Surrogate-model predictions

With ML-predicted hybrid DFT (HSE06), we obtain for As on Ge's site next to a vacancy of Ge in zinc-blende SiGe in F-43m (an ordered alloy) a binding energy (positive if they attract) (As_Ge(+1) + v_Ge(-2) → As_Ge–v_Ge(-1)) of 0.99 eV.
Calculations on the Mg_Hf–Se_O pair in monoclinic HfO₂ with ML-predicted hybrid DFT (HSE06) (remark: shallow levels aren't counted) yield a transition level above valence band (+2/0) of 2.1 eV.